Machine-learning estimates for known or invented materials.

When Fe2NiCu (space group Pmmm, No. 47) is calculated with ML-DFT (r2SCAN), the ρ(300 K) is 4.29 micro-ohm cm. When La3Pd6Ga2 (space group Im-3m, No. 229) is calculated with ML-DFT (r2SCAN), the ρ(300 K) is 104 micro-ohm cm. We ran ML-DFT (r2SCAN) on HfTaBi2B4 (space group P-6m2, No. 187) and found that its ρ(300 K) is 15.5 micro-ohm cm. We ran ML-DFT (r2SCAN) on Gd2Ta7CdRu8Rh14 (space group Cmc21) and found that its ρ(300 K) is 42.0 micro-ohm cm. We ran ML-DFT (r2SCAN) on MgPt4Zn2 (space group I4/mmm, No. 139) and found that its ρ(300 K) is 9.8 micro-ohm cm. When α-V2C is calculated with ML-DFT (r2SCAN), the ρ(300 K) is 51 micro-ohm cm. We ran ML-DFT-PBEsol on Fe8Pd (space group I4/mmm, No. 139) and found that its ρ(300 K) is 7.0 micro-ohm cm. When Ti3Si4 (space group Immm, No. 71) is calculated with ML-PBEsol + spin-orbit coupling, the ρ(300 K) is 27.0 micro-ohm cm. When NiCuAl4 (space group P4/mmm, No. 123) is calculated with ML-DFT (r2SCAN), the ρ(300 K) is 5.1 micro-ohm cm. When Zr2Cu3Ag3Pd13 (space group P2221, No. 17) is calculated with ML-DFT (r2SCAN), the ρ(300 K) is 12.9 micro-ohm cm. When CrTi2As3 (space group P-3m1, No. 164) is calculated with ML-DFT-PBEsol, the ρ(300 K) is 60 micro-ohm cm. When Pr2Ca2Fe (space group I4/mmm, No. 139) is calculated with ML-DFT (r2SCAN), the ρ(300 K) is 57 micro-ohm cm. We ran ML-DFT-PBEsol on AgRhBe2 (space group Fm-3m, No. 225) and found that its ρ(300 K) is 7.4 micro-ohm cm. We ran ML-DFT (r2SCAN) on Ag3Pd2Ir (space group R32, No. 155) and found that its ρ(300 K) is 10.5 micro-ohm cm. We ran ML-DFT-PBEsol on DyGaSi4 (space group Cmmm, No. 65) and found that its ρ(300 K) is 21.0 micro-ohm cm. We ran ML-PBEsol + spin-orbit coupling on BaNiGa3 (space group I4mm) and found that its ρ(300 K) is 29.0 micro-ohm cm.